Task: estimate the ML-r2SCAN+D3 result for amorphous Ge10S90 (remark: a learned potential made the glass).
Answer: estimated gap without tail states 2.49 eV

Q: What does ML-r2SCAN+D3 give for amorphous AsSbSeS (atomic ratio As:Sb:Se:S = 19:4:45:32) (remark: a learned potential made the glass)?
A: The estimated gap without tail states is 1.68 eV.